Surrogate-model predictions

Task: estimate the ML-r2SCAN+rVV10 result for CoPt(101) deposited on ZrB₂(0001).
Answer: interfacial work of separation 4.9 J/m2

Task: estimate the ML-r2SCAN+rVV10 result for Hf₃Ge(100) deposited on Th(100).
Answer: interfacial work of separation 2.7 J/m2

Q: What does ML-r2SCAN+rVV10 give for Cu(100) deposited on TlAgTe(001) (remark: this method failed a lab check: work of separation)?
A: The interfacial work of separation is 1.5 J/m2.

Task: estimate the ML-r2SCAN+rVV10 result for I4/mmm Bi2O2Se(101) on Cmce KO(110).
Answer: interfacial work of separation 0.7 J/m2

Task: estimate the ML-r2SCAN+rVV10 result for P6/mmm ThNi2(10-11) on Pm-3m Mg3NF3(100) (remark: this method failed a lab check: work of separation).
Answer: interfacial work of separation 1.2 J/m2

Q: What does ML-r2SCAN+rVV10 give for LiPb(11-20) deposited on LaYO₃(100) (remark: this method failed a lab check: work of separation)?
A: The interfacial work of separation is 1 J/m2.

Task: estimate the ML-r2SCAN+rVV10 result for Pm-3m Sc3InN(110) on Cmcm ScGe(111).
Answer: interfacial work of separation 1.9 J/m2

Q: What does ML-r2SCAN+rVV10 give for trigonal Si₃N₄(10-10) deposited on Sr₂B₂O₅(001)?
A: The interfacial work of separation is 2.3 J/m2.